| Crystal | Symmetry | Case | Functional | Remark | Result |
|---|---|---|---|---|---|
| amorphous Hf79Te13Al8 oxide | - | - | ML-r²SCAN+rVV10 | a learned potential made the glass | Young's modulus 129 GPa |
| SrRuO3 | C2/c | - | ML-r²SCAN, quasi-harmonic to first order | - | mean linear thermal expansion at 300 K by r2SCAN 8.0 10⁻⁶/K |
| Rh4Pd2Pt | R-3m | (0001) surface | ML-r2SCAN | - | surface energy 1.47 J/m² |
| β-AlIn0.25Ga0.75O3/β-In0.25Ga1.75O3 interface, strained to β-In0.5Ga1.5O3 (010) | - | - | an ML model of a dielectric-dependent hybrid with spin–orbit coupling | this method failed a lab check | hole barrier from the first layer into the second -0.04 eV |
| La0.5Y0.5AlO3/KNb0.25Sb0.75O3 interface, strained to KNb0.25Sb0.75O3 (001) | - | - | an ML model of a dielectric-dependent hybrid with spin–orbit coupling | this method failed a lab check | hole barrier from the first layer into the second 0.38 eV |
| amorphous Al0.6La0.4Se0.91N0.39 on 4H-SiC | - | - | ML-r²SCAN with hybrid band edges | a learned potential made the glass; this method failed a lab check | electron barrier 0.36 eV |
| GaAs/AlAs0.125P0.875 interface, strained to GaAs0.5P0.5 (110) | - | - | ML-HSE06 with spin–orbit coupling | this method failed a lab check | electron barrier from the first layer into the second -0.38 eV |
| crystalline MoC/amorphous HfSiO4, with 7 interfacial O atoms per nm² | - | - | ML-r2SCAN | a learned potential made the glass | unrelaxed work of separation 1.42 J/m² |
| Ba2Bi2O2S3 | C2/m | - | ML-r²SCAN and r²SCAN+rVV10 | - | static dielectric constant 43.4 |
| Ba2Mg2GeSi | P4mm | - | ML-r2SCAN | - | formation energy -0.54 eV per atom |
| ZrNbTe4 | C2/m | - | ML-r²SCAN+rVV10 | - | estimated band gap 0.00 eV |
| R-3m Bi3Se4(0001) on I41/amd YPO4(100) | - | - | ML-r²SCAN+rVV10 with HSE06 band edges | this method failed a lab check | electron barrier 4.00 eV |